Approximate values: calculated results with some random noise added.

Going by approximate DFT (r2SCAN), the relative energy of the most stable configuration found at 4.54 Å separation (q = -1, closest pair set to zero) for the Nb_Hf–Mg_Hf pair in monoclinic HfO2 should be 0.3 eV.
[approximate DFT (r2SCAN)] The relative energy of the most stable configuration found at 5.44 Å separation (q = -2, closest pair set to zero) for the As_Te–Ag_Cd pair in cubic CdTe is -0.24 eV.
The entry for the N_O–La_Hf pair in ferroelectric orthorhombic HfO2 records the approximate DFT (r2SCAN) relative energy of the most stable configuration found at 4.07 Å separation (q = -2, closest pair set to zero) as -0.48 eV.
With approximate DFT (r2SCAN), the relative energy of the most stable configuration found at 4.56 Å separation (q = +2, closest pair set to zero) for the In_Zn–Al_Zn pair in wurtzite ZnO is -0.01 eV.
Next is the La_Hf–C_O pair in orthorhombic HfO2 (Pca21), where approximate DFT (r2SCAN) puts the relative energy of the most stable configuration found at 4.18 Å separation (q = -3, closest pair set to zero) at about -0.30 eV.
We report the approximate DFT (r2SCAN) relative energy of the most stable configuration found at 4.54 Å separation (q = +2, closest pair set to zero) for the S_N–Ge_Ga pair in wurtzite GaN as about -0.4 eV.
For the V_O–Hf_Y pair in cubic Y2O3, approximate DFT (r2SCAN) gives the relative energy of the most stable configuration found at 5.23 Å separation (q = +3, closest pair set to zero) as 0.14 eV.
As for the Sn_Ga–As_N pair in wurtzite GaN, the relative energy of the most stable configuration found at 4.54 Å separation (q = +1, closest pair set to zero) with approximate DFT (r2SCAN) comes out at -0.2 eV.
If you need the relative energy of the most stable configuration found at 3.61 Å separation (q = -3, closest pair set to zero) for the V_Sn–F_O pair in rutile SnO2 (P42/mnm) (remark: F_O–v_Sn can rearrange into a lower defect), approximate DFT (r2SCAN) gives about 1.5 eV.
For the Zn_Ga–O_As pair in zinc-blende GaAs (F-43m), approximate DFT (r2SCAN) gives the relative energy of the most stable configuration found at 4.7 Å separation (q = 0, closest pair set to zero) as about 0.63 eV.
Entry for the In_Ga–F_O pair in β-Ga2O3 (C2/m): approximate DFT (r2SCAN) relative energy of the most stable configuration found at 4.4 Å separation (q = +1, closest pair set to zero) = about -0.03 eV.
Entry for the Te_Sb–Si_Sb pair in GaSb-I: approximate DFT (r2SCAN) relative energy of the most stable configuration found at 6.13 Å separation (q = 0, closest pair set to zero) = about 0.01 eV.
Our approximate DFT (r2SCAN) estimate of the relative energy of the most stable configuration found at 5.08 Å separation (q = -3, closest pair set to zero) for P on S's site next to Ti on Mo's site in 2H-MoS2 (P63/mmc) (remark: P_S–Ti_Mo(-3) may not be converged) is about -0.90 eV.
In the case of the Se_As–N_As pair in zinc-blende GaAs (F-43m), the relative energy of the most stable configuration found at 5.67 Å separation (q = +1, closest pair set to zero) from approximate DFT (r2SCAN) is 0.21 eV.
According to approximate DFT (r2SCAN), the relative energy of the most stable configuration found at 4.94 Å separation (q = +1, closest pair set to zero) for the V_O–N_O pair in alpha-SnO (P4/nmm) equals about 0.5 eV.
Question: For Ca on Al's site next to Ga on Al's site in alpha-Al2O3 (R-3c), what is the relative energy of the most stable configuration found at 3.85 Å separation (q = -1, closest pair set to zero) in approximate DFT (r2SCAN)? Answer: -0.21 eV.
